ML-r2SCAN gives La8Hf8Sc7SnRh8 in P4mm a plasma frequency of 2.4 eV.